La<sub>0.5</sub>Y<sub>0.5</sub>Al<sub>0.25</sub>Ga<sub>0.75</sub>O<sub>3</sub>/LaScO<sub>3</sub> heterojunction, pseudomorphic on SrTiO<sub>3</sub>(001)
functional: an ML model of a dielectric-dependent hybrid with spin–orbit coupling
remark: this method failed a lab check
CBO (LaScO<sub>3</sub> relative to La<sub>0.5</sub>Y<sub>0.5</sub>Al<sub>0.25</sub>Ga<sub>0.75</sub>O<sub>3</sub>): 0.13 eV

β-Al<sub>x</sub>In<sub>1−x</sub>GaO<sub>3</sub> (x = 0.5)/β-AlIn<sub>x</sub>Ga<sub>1−x</sub>O<sub>3</sub> (x = 0.5) heterojunction, pseudomorphic on β-AlIn<sub>0.25</sub>Ga<sub>0.75</sub>O<sub>3</sub>(−201)
functional: an ML model of a dielectric-dependent hybrid with spin–orbit coupling
remark: this method failed a lab check
CBO (β-AlIn<sub>0.5</sub>Ga<sub>0.5</sub>O<sub>3</sub> relative to β-Al<sub>0.5</sub>In<sub>0.5</sub>GaO<sub>3</sub>): 0.20 eV